Estimated by a model fitted to DFT

{"compound": "wurtzite GaN", "space_group": "P63mc", "system": "W_Ga-Be_i complex", "method": "ML-predicted HSE06", "pair binding energy (W_Ga(0) + Be_i(+2) + 2 e⁻ → W_Ga–Be_i(0)) [eV]": 1.16}
{"compound": "sapphire (Al2O3)", "system": "Fe_Al-Mg_Al complex", "method": "ML-HSE06", "remark": "shallow levels aren't counted", "distance of the -2/-3 level below the conduction band [eV]": 0.12}
{"compound": "m-ZrO2", "system": "B_Zr-Na_i complex", "method": "ML-predicted HSE06", "binding energy (positive if they attract) (B_Zr(-1) + Na_i(+1) → B_Zr–Na_i(0)) [eV]": 1.3}
{"compound": "monoclinic HfO2", "system": "nearest-neighbor pair of an O atom at an interstitial site and substitutional Re on the Hf sublattice", "method": "ML-estimated HSE06", "remark": "shallow levels aren't counted", "energy of the +1/0 transition above the valence band top [eV]": 2.31}
{"compound": "4H-SiC", "space_group": "P63mc", "system": "I on Si's site next to N on C's site", "method": "surrogate HSE06", "energy released by the reaction I_Si(-2) + N_C(+1) → I_Si–N_C(-1) [eV]": 2.16}
{"compound": "β-Ga2O3", "space_group": "C2/m", "system": "Hf_Ga-F_i pair", "method": "ML-estimated HSE06", "defect-pair binding energy for Hf_Ga(+1) + F_i(0) → Hf_Ga–F_i(+1) [eV]": 0.42}
{"compound": "Hf0.5Zr0.5O2 in hafnia's polar orthorhombic form, with Hf and Zr in alternate (001) planes", "system": "Sb replacing a Hf atom next to a Co_i interstitial", "method": "surrogate HSE06", "remark": "shallow levels aren't counted", "transition level above valence band (+3/+2) [eV]": 2.48}
{"compound": "cubic In2O3", "system": "complex of Mo in place of one In atom and a Si atom occupying an In site", "method": "surrogate HSE06", "remark": "shallow levels aren't counted", "thermodynamic +4/+3 level above the valence band [eV]": 1.52}